Estimates for ideal, clean interfaces

ML-predicted r2SCAN+rVV10 run on F-43m ZnTe(111)B on P63/mmc BN(0001) finished: work of separation = 0.3 J/m²
ML-predicted r2SCAN+rVV10 run on YPt₂(110) [Fd3̄m]/WS₂(0001) [P6₃/mmc] stack (remark: this method failed a lab check: work of separation) finished: work of separation = 1.3 J/m²
ML-predicted r2SCAN+rVV10 run on HfSi₂(010) [Cmcm]/SrWO₄(112) [I4₁/a] stack (remark: this method failed a lab check: work of separation) finished: work of separation = 1.6 J/m²
ML-predicted r2SCAN+rVV10 run on film of Ba(110) on LaScO₃(010) (remark: this method failed a lab check: a work of adhesion's change between two substrates) finished: work of separation = 1.3 J/m²
ML-predicted r2SCAN+rVV10 run on I-43m Pd16S7(110) on P63/mcm Ti5Si3(10-10) finished: work of separation = 4.5 J/m²
ML-predicted r2SCAN+rVV10 run on Al(100) [Fm3̄m]/Zr(0001) [P6₃/mmc] stack finished: work of separation = 3.6 J/m²
ML-predicted r2SCAN+rVV10 run on Cu(111) [Fm3̄m]/AgScSe₂(101̄0) [P3̄m1] stack (remark: this method failed a lab check: work of separation) finished: work of separation = 1.6 J/m²
ML-predicted r2SCAN+rVV10 run on SrRuO₃(010) [Pnma]/BaTiO₃(100) [P4mm] stack (remark: this method failed a lab check: work of separation) finished: work of separation = 3 J/m²
ML-predicted r2SCAN+rVV10 run on MgNb₂O₆(100) [Pbcn]/MgAl₂O₄(111) [Fd3̄m] stack finished: work of separation = 3.4 J/m²
ML-predicted r2SCAN+rVV10 run on Tm(101̄0) [P6₃/mmc]/WTe₂(001) [Pmn2₁] stack finished: work of separation = 1.7 J/m²
ML-predicted r2SCAN+rVV10 run on Fm-3m Cu(110) on C2/c LiTa3O8(110) (remark: this method failed a lab check: work of separation) finished: work of separation = 0.8 J/m²
ML-predicted r2SCAN+rVV10 run on Pnnm NiSb2(010) on C2/m TaSb2(001) finished: work of separation = 2.1 J/m²
ML-predicted r2SCAN+rVV10 run on R-3m Bi4Se3(0001) on C2/c BeP2(110) (remark: this method failed a lab check: work of separation) finished: work of separation = 0.3 J/m²
ML-predicted r2SCAN+rVV10 run on film of Ta(110) on LaInO₃(001) (remark: this method failed a lab check: a work of adhesion's change between two substrates) finished: work of separation = 3.7 J/m²
ML-predicted r2SCAN+rVV10 run on TaO₂(100) [P4₂/mnm]/In(110) [I4/mmm] stack finished: work of separation = 0.5 J/m²
ML-predicted r2SCAN+rVV10 run on Fm-3m TiN(100) on Cmcm Pd3S(001) finished: work of separation = 1.8 J/m²
ML-predicted r2SCAN+rVV10 run on Pm-3m LaZn(110) on P4/mmm CuAu(101) finished: work of separation = 2.5 J/m²
ML-predicted r2SCAN+rVV10 run on P4/nmm ZrSiSe(001) on Ia-3 In2O3(100) (remark: this method failed a lab check: work of separation) finished: work of separation = 1 J/m²
ML-predicted r2SCAN+rVV10 run on film of Ti(0001) on MoSi₂(101) (remark: this method has passed no lab check, and failed one on pairs that react) finished: work of separation = 4.5 J/m²
ML-predicted r2SCAN+rVV10 run on Nb₃B₄(001) [Immm]/P(010) [Cmce] stack (remark: this method failed a lab check: work of separation) finished: work of separation = 2.5 J/m²
ML-predicted r2SCAN+rVV10 run on Pm-3m ErMg(111) on Fd-3m PrPt2(111) finished: work of separation = 3.5 J/m²
ML-predicted r2SCAN+rVV10 run on LiPb(112̄0) [R3̄m]/TlInTe₂(110) [I4/mcm] stack (remark: this method failed a lab check: work of separation) finished: work of separation = 0.7 J/m²
ML-predicted r2SCAN+rVV10 run on CuAu(101) [P4/mmm]/TmIn₃(100) [Pm3̄m] stack finished: work of separation = 2.4 J/m²
ML-predicted r2SCAN+rVV10 run on P63/mmc BaAgSb(10-12) on Pnma TlF3(010) finished: work of separation = 2.7 J/m²